Values estimated by a neural network for real and hypothetical materials (not simulated directly)

Cu3CoRh2O6 (C2/m, no. 12) by ML-r2SCAN+U and HSE06 => static dielectric constant ε0 9.4
RbEu(SO4)2 (C2/c, no. 15), Ga_O by ML-hybrid DFT (HSE06) (remark: further charges may be stable) => (+1/0) charge transition level above the VBM 2.41 eV
Cr3Pd2 (I4/mmm, no. 139) by ML-DFT (r2SCAN) => formation enthalpy -0.06 eV atom⁻¹
Ti(0001) coating on BeAl2O4(100) (olivine type) by ML-r2SCAN+rVV10 with HSE06 band edges => electron barrier height 4.00 eV
amorphous SiO2/HfO2 with an oxide layer of 75% Cs and 25% W by ML-DFT (r2SCAN) (remark: a learned potential made the glass; this method failed a lab check; the HfO2 is largely crystalline) => Vth shift -1.724 V
amorphous SiAlLaScOxNy (Si:Al:La:Sc = 64:21:9:6, O:N = 77:23) by an ML model of a learned potential => density (d) 3.09 g/cm^3
RaTh4N6 (Cmcm, no. 63) by ML-DFT (r2SCAN) => conduction-band effective mass 0.68 m_0
Ba3HfSe5 (P4/mbm), (201) surface by ML-DFT (r2SCAN) => specific surface energy 0.44 J/m2